Within ML-r2SCAN+rVV10, the neutral Be vacancy in Li2Mg2Be4Ga3AgTe12 [P2_1] (beryllium chemical potential at its upper limit) is found to have a net moment change of 0.01 μB.

The neutral P vacancy in SrHf(PO4)2 [C2/c] (phosphorus chemical potential at its upper limit) was studied in ML-DFT-r2SCAN, where its net moment change equals 1.01 μB.

Within ML-DFT-r2SCAN, a neutral Au vacancy in CoAu3Zn4 [P4/mmm] (Au-rich) is found to have a net moment change of 0.01 μB.

Within ML-DFT-r2SCAN, the neutral Mg vacancy in MgIrF6 [R-3] (magnesium chemical potential at its upper limit) is found to have a net moment change of 2.35 μB.

A neutral Cu vacancy in NbPd9Cu2 [P4/mmm] (Cu-rich) was studied in ML-DFT-r2SCAN, where its net moment change equals 0.00 μB.

Within ML-DFT-r2SCAN, a neutral Ga vacancy in IrGa4 [P3121] (Ga-rich) is found to have a net moment change of 0.00 μB.

Within ML-DFT-r2SCAN, a neutral Rh vacancy in RhTi2Se4 [C2/m] (Rh-rich) is found to have a net moment change of 0.00 μB.

A neutral F vacancy in InNiF4 [C2/c] (F-rich) was studied in ML-DFT-r2SCAN, where its net moment change equals 0.84 μB.

A neutral O vacancy in SbO(PO4) [P212121] (O-rich) was studied in ML-DFT-r2SCAN, where its net moment change equals 0.00 μB.

A neutral Fe vacancy in Ta6Fe5 [Fmmm] (Fe-rich) was studied in ML-DFT-r2SCAN, where its net moment change equals -0.28 μB.

The neutral Zn vacancy in zinc acetylide [P2_1/c] (zinc chemical potential at its upper limit) was studied in ML-DFT-r2SCAN, where its net moment change equals -0.01 μB.

The neutral As vacancy in BaCaCu2As2 [P-3m1] (arsenic chemical potential at its upper limit) was studied in ML-DFT-r2SCAN, where its net moment change equals 0.02 μB.

Within ML-DFT-r2SCAN, the neutral Se vacancy in Sr2P2Se6 [Pnnm] (selenium chemical potential at its upper limit) is found to have a net moment change of 0.00 μB.

The neutral Pd vacancy in YPd3Al2 [Imma] (palladium chemical potential at its upper limit) was studied in ML-DFT-r2SCAN, where its net moment change equals 0.00 μB.

The neutral O vacancy in Bi2O2(SeO4) [C2/c] (oxygen chemical potential at its upper limit) was studied in ML-DFT-r2SCAN, where its net moment change equals 0.00 μB.

Within ML-DFT-r2SCAN, a neutral Y vacancy in YRuGe3 [Pm-3m] (Y-rich) is found to have a net moment change of 0.00 μB.

The neutral Ir vacancy in Ba2CoIr [R3m] (iridium chemical potential at its upper limit) was studied in ML-DFT-r2SCAN, where its net moment change equals 0.10 μB.

The neutral Ag vacancy in BaAg4Sb2 [R3c] (silver chemical potential at its upper limit) was studied in ML-DFT-r2SCAN, where its net moment change equals 0.00 μB.

Within ML-DFT-r2SCAN, a neutral O vacancy in YTa3O9 [Pnma] (O-rich) is found to have a net moment change of 0.00 μB.

Within ML-DFT-r2SCAN, the neutral Ca vacancy in Ca4Ce2Y3PN10 [P-1] (calcium chemical potential at its upper limit) is found to have a net moment change of 0.02 μB.

Within ML-DFT-r2SCAN, a neutral Fe vacancy in Fe2MnAl [I4mm] (Fe-rich) is found to have a net moment change of 2.33 μB.

A neutral S vacancy in AgBiS2 [Pnma] (S-rich) was studied in ML-DFT-r2SCAN, where its net moment change equals 0.00 μB.

A neutral Ge vacancy in Li5Zn2Ge2 [P-3m1] (Ge-rich) was studied in ML-DFT-r2SCAN, where its net moment change equals 0.00 μB.

Within ML-DFT-r2SCAN, the neutral Pd vacancy in Sc3V8Pd [P2/m] (palladium chemical potential at its upper limit) is found to have a net moment change of 0.03 μB.

Within ML-DFT-r2SCAN, the neutral Al vacancy in Al3YO6 [R-3] (aluminum chemical potential at its upper limit) is found to have a net moment change of 1.22 μB.

The neutral Ta vacancy in barium aluminum tantalate [Fm-3m] (tantalum chemical potential at its upper limit) was studied in ML-DFT-r2SCAN, where its net moment change equals 1.13 μB.

A neutral Pt vacancy in MoPt [P212121] (Pt-rich) was studied in ML-DFT-r2SCAN, where its net moment change equals 0.00 μB.

A neutral Al vacancy in FeAlSi [P4/nmm] (Al-rich) was studied in ML-DFT-r2SCAN, where its net moment change equals -0.02 μB.

The neutral Ca vacancy in Ca3IrGa3 [P-1] (calcium chemical potential at its upper limit) was studied in ML-DFT-r2SCAN, where its net moment change equals 0.01 μB.

The neutral P vacancy in indium phosphide [F-43m] (phosphorus chemical potential at its upper limit) was studied in ML-DFT-r2SCAN, where its net moment change equals 0.99 μB.

Within ML-DFT-r2SCAN, the neutral La vacancy in LaPd5 [P6/mmm] (lanthanum chemical potential at its upper limit) is found to have a net moment change of 0.01 μB.

The neutral Li vacancy in Li2RhGa [F-43m] (lithium chemical potential at its upper limit) was studied in ML-DFT-r2SCAN, where its net moment change equals 0.01 μB.